| Crystal | Symmetry | Theory | Spin-orbit-corrected cohesive energy E_coh [eV atom⁻¹] |
|---|---|---|---|
| monoclinic KBaSbS4 | No. 11 | ML-r²SCAN+rVV10 | 3.8 |
| orthorhombic AlTaPt | No. 69 | ML-r2SCAN | 6.1 |
| orthorhombic LuGa3O6 | No. 41 | ML-r2SCAN | 5.5 |
| Tl3SbI6 | P42/m | ML-r²SCAN+rVV10 | 2.1 |
| hexagonal PuAl3 | No. 194 | ML-r2SCAN | 3.8 |
| monoclinic RhIrTe4 | No. 10 | ML-r²SCAN+rVV10 | 3.9 |
| cubic NaSn3 | No. 221 | ML-r2SCAN | 2.6 |
| SrSnBi | Cm | ML-r²SCAN+rVV10 | 3.0 |
| hexagonal La3RuAl3Zn2 | No. 189 | ML-r2SCAN | 3.9 |
| rhombohedral CaNiH6 | No. 166 | ML-r2SCAN | 2.9 |
| orthorhombic NaAgCdF4 | No. 74 | ML-r2SCAN | 3.4 |
| PdGeAs2 | P21/c | ML-r²SCAN+rVV10 | 3.8 |
| HfSn3Se8 | P-1 | ML-r2SCAN | 3.6 |
| orthorhombic Zr5Ge2Te | No. 38 | ML-r2SCAN | 5.5 |
| hexagonal Hf2MnGa3Si2W | No. 194 | ML-r2SCAN | 4.8 |
| Cr6Rh5Ir | Immm | ML-r2SCAN | 4.6 |
| orthorhombic Fe2NiGe3Pt6 | No. 41 | ML-r2SCAN | 5.0 |
| orthorhombic Mn2Pd5Si | No. 65 | ML-r2SCAN | 4.5 |
| monoclinic Sc4GaPTe2 | No. 10 | ML-r²SCAN+rVV10 | 4.7 |
| orthorhombic TiTaNi | No. 70 | ML-r2SCAN | 5.9 |
| cubic CaCd3F8 | No. 221 | ML-r2SCAN | 3.9 |
| rhombohedral ScRh2Mn9 | No. 166 | ML-r2SCAN | 3.8 |
| orthorhombic Mg3In6Te8Se4 | No. 19 | ML-r²SCAN+rVV10 | 3.0 |
| orthorhombic Zr2NiCu | No. 62 | ML-r2SCAN | 5.2 |
| orthorhombic Hf2NiZn3 | No. 25 | ML-r2SCAN | 3.8 |
| orthorhombic GaNi8Os3Au4 | No. 51 | ML-r2SCAN | 4.7 |
| NbRuPtZn | I-4m2 | ML-r2SCAN | 5.3 |
| KLaTe4 | P4/nbm | ML-r²SCAN+rVV10 | 3.6 |
| YRh9In2 | P4/mmm | ML-r2SCAN | 5.0 |
| tetragonal HfTiPd | No. 123 | ML-r2SCAN | 5.4 |
| orthorhombic Y2BiTe | No. 38 | ML-r²SCAN+rVV10 | 4.5 |
| monoclinic Ge7H5O2I | No. 4 | ML-r²SCAN+rVV10 | 3.4 |